Approximate values from a learned model for known or invented materials (not first-principles results).

[ML-r2SCAN+rVV10] P4/mmm iron platinum (001)/R-3m boron subarsenide (10-11) (remark: this method failed a lab check): ideal work of separation (W_sep) = 3.9 J m-2
[an ML model of a dielectric-dependent hybrid+SOC] interface of β-(Al0.375Ga0.625)2O3 with β-Al0.75In0.25GaO3 on β-Al0.5In0.25Ga1.25O3(−201) (remark: this method failed a lab check): CBO (β-Al0.75In0.25GaO3 − β-Al0.75Ga1.25O3) = 0.0 eV
[ML-DD-RSH-CAM] C7H14BrN10NdO6 [P-1], H vacancy (remark: further charges may be stable; 4f levels left out): (0/+) thermodynamic transition level above the valence band edge = 1.7 eV
[ML-r2SCAN with HSE06 band edges] titanite (CaTiSiO5) [No. 15], Tb substitutional on Ca (TbCa), in the growth that favours it most (remark: further charges may be stable): defect formation energy E^f for a mid-gap Fermi level = -1.5 eV
[ML-r²SCAN] Hf10Si3As3 [P-62m], (10-10) surface: work function = 4.3 eV
[ML-r2SCAN+rVV10] amorphous Al52B35Mo13 oxynitride with 50% N (remark: a learned potential made the glass): ΔEf = -1.9 eV atom⁻¹
[ML-r2SCAN+rVV10] (100)-oriented Ca4P2Se surface [No. 122]: VBM depth below vacuum = 4.2 eV
[ML-HSE06+SOC] interface of In0.1875Al0.625Ga0.1875As with InAlP (In content 56.25%) on GaSb(001) (remark: this method failed a lab check): CBO (In0.5625Al0.4375P − In0.1875Al0.625Ga0.1875As) = 0.0 eV